Estimates, from a fitted model

Columns: ML-estimated band gap E_g [eV]; ML-estimated Young's modulus [GPa]; ML-estimated Debye temperature [kelvins]; ML-estimated volume per atom [Å³]; ML-estimated thermal conductivity [W/(m K)]
RbEuSnS₄: 1.57 31.7 180 27.7 1.16
CuScZrTe4: 0.18 57 200 27.1 1.21
BaAs: 0.71 47.6 200 35.7 1.42
KNi₂BCl₂O₃: 3.67 48.2 290 17.11 3.36
Si₂S₃: 3.23 32.8 260 23.2 5.6
Li6AsS5Br: 2.79 38.7 320 19.23 1.53
VIn2Te6Ag: 0.40 30.5 140 30.9 0.64
EuAg2SiS4: 2.27 50.0 220 21.8 0.67
AsClMn: 1.87 61 270 20.9 2.53
Ti₂ZnSi₂As₂O₁₄: 3.46 143 520 12.09 2.91
SrScAgSe3: 1.77 71 230 23.8 1.06
LaS₂F₇: 5.11 26.7 220 16.81 1.20
Zn₀.₇₉Mn₀.₂₁Te: 2.24 53 210 28.6 4.03
NaZnAsS3: 2.50 37.9 240 22.6 1.08
BaSb: 0.49 42.9 180 41.2 1.44
Co₀.₁Zn₀.₉SO₃: 4.24 63 360 13.28 2.27
Ge0.06Pb0.94Se0.95S0.05: 0.26 65 170 28.3 1.18
In₂Te₂Se: 1.12 32.7 160 33.5 0.90
Cr2F9: 2.33 33.7 280 13.03 1.91
NaSb(SO₄)₂: 4.60 41.7 300 13.61 1.59
MnTe₄SnAg₂: 0.78 34.4 150 31.9 0.88
Li₂SnF₃Cl₃: 4.89 36.1 270 17.36 1.80
Ba₀.₇₂₄₈Ca₁.₀₈₇₂F₂.₆₁₈Br: 7.42 64 290 18.87 1.51
Rb2PtBr6: 1.81 17.8 120 31.6 0.65